Q: What does ML-DFT-r2SCAN give for La10Y3HgIO24 (C2/m)?
A: The effective mass of electrons is 2.03 m_0.

Q: What does ML-DFT-r2SCAN give for ordered Cs0.5Na0.5AlH4 (R-3m)?
A: The effective mass of electrons is 0.59 m_0.

Task: estimate the ML-DFT-r2SCAN result for WO5Se (P21/m).
Answer: effective mass of electrons 1.45 m_0

Task: estimate the ML-DFT-r2SCAN result for SnRbFrO3 (C2/c).
Answer: effective mass of electrons 0.37 m_0